Approximate values: calculated results with some random noise added.

Here the valence band discontinuity ΔE_v (positive if higher in InSe) for monolayer LaOCl stacked on monolayer InSe (remark: this method failed a lab check: barrier for holes) is given by approximate r2SCAN+rVV10 with HSE06 band edges as about 1.67 eV.
If you need the (0/+) charge transition level above the VBM for the Al–Zn complex (Al_Ga–Zn_Ga) in β-Ga2O3 (C2/m), approximate PBE0 gives 1.05 eV.
With approximate hybrid DFT (HSE06), the association energy for Fermi energy at mid-gap (positive if bound) for the S–Zr complex (S_O–Zr_Si) in low quartz (O2Si) is 0.1 eV.
Property: segregation energy from bulk Ge; system: Cu as an interstitial at the interface of Ge on Si(110) (1.59×10¹⁴ per cm²) (remark: another sort of site lies lower); approximate DFT (r2SCAN) value: -0.6 eV.
The short answer is that the approximate r2SCAN+rVV10 with HSE06 band edges electron Schottky barrier for the TiO2(100) (rutile type)/Au(001) interface is about 0.35 eV.
Modelling the C–Zr complex (C_O–Zr_In) in bixbyite In2O3 (remark: C_O–Zr_In(+2) has rearranged away from the named sites) with approximate hybrid DFT (HSE06), one finds that the metastable (2+/3+) charge transition level below the CBM is 0.80 eV.
Density functional theory with approximate hybrid DFT (HSE06) puts the metastable (5+/6+) charge transition level above the VBM for the N–Sb complex (N_O–Sb_Sn) in rutile O2Sn (P42/mnm) (remark: N_O–Sb_Sn(+6) may not be converged; the host may rearrange around N_O–Sb_Sn(+6)) at about 1.5 eV.
[approximate PBE0] The (0/+) charge transition level above the VBM for a C substitutional on Si (C_Si) in β-N4Si3 (P63/m) is about 0.55 eV.
Evaluating the metastable (+/2+) charge transition level above the VBM for the Ge–Ge complex (Ge_La–Ge_La) in hexagonal La2O3 with approximate hybrid DFT (HSE06) gives 3.69 eV.
As for the F–vacancy complex (F_O–V_Al) in sapphire (Al2O3) (remark: F_O–v_Al(+3) can rearrange into a lower defect; the host may rearrange around F_O–v_Al(+3); the host may rearrange around F_O–v_Al(+2)), the (2+/3+) charge transition level below the CBM with approximate hybrid DFT (HSE06) comes out at about 7.66 eV.
Evaluating the valence band discontinuity ΔE_v (positive if higher in PtSeTe) for monolayer ZrSeS stacked on monolayer PtSeTe (remark: unreliable, as it has next to no gap; this method failed a lab check: barrier for holes) with approximate r2SCAN+rVV10 with HSE06 band edges gives about 1.09 eV.
System: the arsenic dopant replacing silicon at site 2 of atomic plane 4 (coordinated by 4 Si) at the interface between silicon and amorphous Co0.50Si0.50, sample 2; functional: approximate r2SCAN (VASP, unrelaxed); ΔSBH for electrons: -0.8 eV.
The interfacial work of separation obtained with approximate r2SCAN+rVV10 for a cubic Gd3Ga5O12(110)/tetragonal AgAlSe2(101) stack is 1.28 J m-2.
If approximate hybrid DFT (HSE06) is used for the P–S complex (P_C–S_C) in C (Fd-3m), the resulting (+/2+) charge transition level below the CBM is about 2.73 eV.
Within approximate DFT (r2SCAN), the work of adhesion W_ad for rigid separation for the In–a-HfO2 interface (remark: a learned potential made the glass) comes to 0.4 J m-2.
